Machine-learning estimates, not calculations

{"formula": "monoclinic HfO2", "sg": "P2_1/c, monoclinic", "case": "interstitial nickel neighboring magnesium on the hafnium site", "xc": "ML-HSE06 hybrid DFT", "E_b for Mg_Hf^2- + Ni_i^+ ⇌ (Mg_Hf–Ni_i)^- (isolated defects minus complex) [eV]": 1.34}
{"formula": "β-Ga2O3", "case": "interstitial tellurium (Te_i) diffusion, charge state +4", "xc": "estimated r2SCAN meta-GGA", "migration barrier [eV]": 1.48}
{"formula": "wurtzite GaN", "sg": "P6_3mc, hexagonal", "case": "interstitial manganese neighboring strontium on the gallium site", "xc": "estimated HSE06 hybrid DFT", "remark": "shallow levels aren't counted", "acceptor level (0/-) above E_v [eV]": 2.88}
{"formula": "CuAu-I ordered In0.5Ga0.5As", "case": "interstitial nitrogen neighboring strontium on the indium site, ordered alloy structure", "xc": "surrogate HSE06 hybrid DFT", "remark": "shallow levels aren't counted", "acceptor level (0/-) above E_v [eV]": 0.63}
{"formula": "fluorite-type CoSi2", "case": "migration of the C_Co–V_Co pair", "xc": "estimated r2SCAN meta-GGA", "migration barrier [eV]": 2.73}
{"formula": "diamond-cubic Ge", "sg": "Fd-3m, cubic", "case": "substitutional oxygen neighboring substitutional oxygen", "xc": "ML-estimated HSE06 hybrid DFT", "E_b for O_Ge^0 + O_Ge^0 ⇌ (O_Ge–O_Ge)^0 (isolated defects minus complex) [eV]": 2.57}
{"formula": "2H-MoS2", "sg": "P63/mmc", "case": "Ca on Mo's site next to Hf on Mo's site", "xc": "ML-estimated HSE06 hybrid DFT", "E_b for n-type limit, E_F = E_c (isolated defects minus complex) [eV]": -1.36}
{"formula": "m-ZrO2", "case": "silicon on the zirconium site neighboring aluminum on the zirconium site", "xc": "estimated HSE06 hybrid DFT", "E_b for neutral defects (isolated defects minus complex) [eV]": 0.79}
{"formula": "theta-Al2O3", "case": "phosphorus on the oxygen site neighboring carbon on the aluminum site", "xc": "ML-estimated HSE06 hybrid DFT", "remark": "shallow levels aren't counted", "transition level (2+/0) above E_v [eV]": 2.2}
{"formula": "HfZrO4", "sg": "Pc", "case": "Ca on Hf's site next to Mg on Hf's site, an ordered alloy", "xc": "estimated HSE06 hybrid DFT", "remark": "shallow levels aren't counted", "transition level (2-/4-) above E_v [eV]": 1.84}
{"formula": "low quartz (SiO2)", "case": "niobium on the silicon site neighboring hafnium on the silicon site", "xc": "ML-estimated HSE06 hybrid DFT", "remark": "shallow levels aren't counted", "acceptor level (0/-) above E_v [eV]": 5.7}
{"formula": "Si2N2O", "sg": "Cmc21", "case": "Pd migration by the interstitial mechanism, orthorhombic, charge +2", "xc": "surrogate r2SCAN meta-GGA", "migration barrier [eV]": 0.57}